Machine-learning estimates, not calculations

formula  functional  ideal work of separation (W_sep) [J m-2]
hexagonal Nb4AlC3(0001) deposited on trigonal Ta2C(01-11)  estimated r2SCAN+rVV10  4.8